Estimated by a model fitted to DFT

Calculations on Ru (0001) bonded to MoN (0001) (δ-MoN type) with ML-estimated r2SCAN+rVV10 (remark: this method has passed no lab check, and failed one on pairs that react) yield an interfacial work of separation of 4 J m⁻². Calculations on Mg(0001) on CdF2(111) (fluorite structure) with ML-estimated r2SCAN+rVV10 (remark: this method failed a lab check: a work of adhesion's change between two substrates) yield an interfacial work of separation of 1.7 J m⁻². Calculations on cubic LaH<sub>2</sub> (111)/hexagonal Mo<sub>2</sub>GaC (0001) with ML-estimated r2SCAN+rVV10 yield an interfacial work of separation of 2.6 J m⁻². Calculations on α-Pt<sub>2</sub>Si (101)/TiO<sub>2</sub> (101) (I4<sub>1</sub>/amd) with ML-estimated r2SCAN+rVV10 (remark: this method failed a lab check: work of separation) yield an interfacial work of separation of 0.7 J m⁻². With ML-estimated r2SCAN+rVV10, we obtain for P4/mmm FeNi(100) on R-3m CuCrO2(1-102) (remark: this method failed a lab check: work of separation) an interfacial work of separation of 1.6 J m⁻². With ML-estimated r2SCAN+rVV10, we obtain for Pm-3m LaPb3(100) on P63/mmc Lu(0001) an interfacial work of separation of 2.3 J m⁻². With ML-estimated r2SCAN+rVV10, we obtain for cubic Mg<sub>3</sub>NF<sub>3</sub> (100)/cubic SrF<sub>2</sub> (110) an interfacial work of separation of 0.9 J m⁻². Calculations on P21/c HfO2(10-1) on R-3m RbHoSe2(10-11) with ML-estimated r2SCAN+rVV10 yield an interfacial work of separation of 0.9 J m⁻². Calculations on D03 Fe<sub>3</sub>Al (100)/hexagonal Pt<sub>2</sub>Si<sub>3</sub> (10-10) with ML-estimated r2SCAN+rVV10 yield an interfacial work of separation of 3.6 J m⁻². With ML-estimated r2SCAN+rVV10, we obtain for orthorhombic CaAg (001)/orthorhombic HfSi (001) an interfacial work of separation of 1.8 J m⁻². Calculations on hexagonal Zr (10-11)/cubic PbSe (110) with ML-estimated r2SCAN+rVV10 (remark: this method failed a lab check: work of separation) yield an interfacial work of separation of 2.3 J m⁻². Calculations on Sb (0001) bonded to TaB (101) (CrB type) with ML-estimated r2SCAN+rVV10 (remark: this method has passed no lab check, and failed one on pairs that react) yield an interfacial work of separation of 1.6 J m⁻². With ML-estimated r2SCAN+rVV10, we obtain for AlB2-type ThNi<sub>2</sub> (0001)/tetragonal AgAlSe<sub>2</sub> (101) (remark: this method failed a lab check: work of separation) an interfacial work of separation of 1.9 J m⁻². With ML-estimated r2SCAN+rVV10, we obtain for hexagonal Ru<sub>7</sub>B<sub>3</sub> (11-20)/tetragonal SnO<sub>2</sub> (110) (remark: this method failed a lab check: work of separation) an interfacial work of separation of 2 J m⁻². Calculations on fcc Th (111)/orthorhombic W<sub>2</sub>C (101) with ML-estimated r2SCAN+rVV10 yield an interfacial work of separation of 4.1 J m⁻². With ML-estimated r2SCAN+rVV10, we obtain for CsCl-type NdZn (110)/cubic InP (110) (remark: this method failed a lab check: work of separation) an interfacial work of separation of 1.8 J m⁻². With ML-estimated r2SCAN+rVV10, we obtain for Li (110) bonded to TaC (110) (rock salt type) (remark: this method has passed no lab check, and failed one on pairs that react) an interfacial work of separation of 2.9 J m⁻². Calculations on orthorhombic Pd<sub>7</sub>Se<sub>4</sub> (110)/hexagonal CrSb (10-10) with ML-estimated r2SCAN+rVV10 yield an interfacial work of separation of 1.9 J m⁻². Calculations on platinum(II) sulfide (100) on rubidium hexachloroplatinate (111) with ML-estimated r2SCAN+rVV10 yield an interfacial work of separation of 0.7 J m⁻². Calculations on Fm-3m Al(111) on Fm-3m Ca(100) with ML-estimated r2SCAN+rVV10 yield an interfacial work of separation of 1.5 J m⁻². With ML-estimated r2SCAN+rVV10, we obtain for hexagonal AuSn (10-11)/cubic ScPt (111) an interfacial work of separation of 2.4 J m⁻². With ML-estimated r2SCAN+rVV10, we obtain for hexagonal Pt<sub>2</sub>Si<sub>3</sub> (10-10)/hexagonal YB<sub>2</sub> (11-20) an interfacial work of separation of 3.5 J m⁻². With ML-estimated r2SCAN+rVV10, we obtain for Fm-3m La(100) on I-42d CuBSe2(110) (remark: this method failed a lab check: work of separation) an interfacial work of separation of 1.7 J m⁻². Calculations on orthorhombic Cu<sub>3</sub>Ge (001)/orthorhombic YSi (010) with ML-estimated r2SCAN+rVV10 yield an interfacial work of separation of 2.6 J m⁻². Calculations on tetragonal WB (001)/orthorhombic TiGe<sub>2</sub> (111) with ML-estimated r2SCAN+rVV10 yield an interfacial work of separation of 2.5 J m⁻². With ML-estimated r2SCAN+rVV10, we obtain for cubic SrTiO<sub>3</sub> (100)/cubic AlP (100) an interfacial work of separation of 1.9 J m⁻². Calculations on Pm-3m NbIr3(100) on Pnma TiB(001) with ML-estimated r2SCAN+rVV10 yield an interfacial work of separation of 5.6 J m⁻². Calculations on Zn (0001) bonded to WB (110) (α-MoB type) with ML-estimated r2SCAN+rVV10 (remark: this method has passed no lab check, and failed one on pairs that react) yield an interfacial work of separation of 2.1 J m⁻². Calculations on hexagonal Pt<sub>2</sub>B (10-10)/trigonal TiS<sub>2</sub> (0001) with ML-estimated r2SCAN+rVV10 (remark: this method failed a lab check: work of separation) yield an interfacial work of separation of 1.2 J m⁻². Calculations on L10 MnPt (110)/hexagonal Ta<sub>2</sub>AlC (0001) with ML-estimated r2SCAN+rVV10 yield an interfacial work of separation of 4.7 J m⁻². With ML-estimated r2SCAN+rVV10, we obtain for orthorhombic SnS (100)/cubic InSb (110) an interfacial work of separation of 0.3 J m⁻². Calculations on orthorhombic Y<sub>3</sub>Ge<sub>4</sub> (001)/hexagonal Ti (0001) with ML-estimated r2SCAN+rVV10 yield an interfacial work of separation of 3.1 J m⁻².